{"compound": "amorphous Al49La31Ta14Nb6 oxide", "method": "ML-r2SCAN+rVV10", "remark": "a learned potential made the glass", "density [g/cm³]": 5.28}
{"compound": "(Zr0.79Ti0.14Si0.07)O2 glass", "method": "ML-r2SCAN+rVV10", "remark": "a learned potential made the glass", "density [g/cm³]": 5.10}
{"compound": "Te25.1Al8.5Y3.3O53.7N9.5 glass", "method": "ML-r2SCAN+rVV10", "remark": "a learned potential made the glass", "density [g/cm³]": 5.05}
{"compound": "amorphous Ga40In31Si15Al14 oxide", "method": "ML-r2SCAN+rVV10", "remark": "a learned potential made the glass", "density [g/cm³]": 5.02}
{"compound": "Si27.7Al11.9O34.4N26 glass", "method": "ML-r2SCAN+rVV10", "remark": "a learned potential made the glass", "density [g/cm³]": 2.84}
{"compound": "amorphous Co62B30Te8", "method": "ML-r2SCAN", "remark": "a learned potential made the glass", "density [g/cm³]": 7.93}
{"compound": "Nb-doped Y2O3 glass (16 cation % Nb)", "method": "ML-r2SCAN+rVV10", "remark": "a learned potential made the glass", "density [g/cm³]": 5.17}
{"compound": "amorphous aluminum silicon oxynitride (Al0.7Si0.3O0.567N0.722)", "method": "ML-r2SCAN+rVV10", "remark": "a learned potential made the glass", "density [g/cm³]": 3.06}
{"compound": "Al-La-Hf-O glass (cation ratio Al:La:Hf = 41:37:22)", "method": "ML-r2SCAN+rVV10", "remark": "a learned potential made the glass", "density [g/cm³]": 5.94}
{"compound": "Hf-Si-Al-Mg-O glass (cation ratio Hf:Si:Al:Mg = 37:29:23:11)", "method": "ML-r2SCAN+rVV10", "remark": "a learned potential made the glass", "density [g/cm³]": 5.47}
{"compound": "(Hf0.71Si0.21Ge0.08)O2 glass", "method": "ML-r2SCAN+rVV10", "remark": "a learned potential made the glass", "density [g/cm³]": 7.46}
{"compound": "Al-Ta-Zr-O glass (cation ratio Al:Ta:Zr = 50:45:5)", "method": "ML-r2SCAN+rVV10", "remark": "a learned potential made the glass", "density [g/cm³]": 5.87}